crystal  space group  method  remark  predicted band gap Eg [eV]
TaMnSrKO₆  F4̄3m  ML-HSE  -  2.70
Nb₁₄Ba₁₃O₄₂  P1̄  ML-HSE  -  0.00
beta-LiAsSe₂  -  ML-HSE  -  1.22
Dy₃As₃Sb₄  I4̄3d  ML-HSE  4f levels left out  0.67
La5N4Cl  C2/m  ML-HSE  -  0.00
TcLaNa₂O₆  P2₁  ML-HSE  -  2.62
Ca₃Na₉As₃Se₁₄O  P2/m  ML-HSE  -  1.72
ZnK₂Rb₂Sb₂  R3̄m  ML-HSE  -  1.45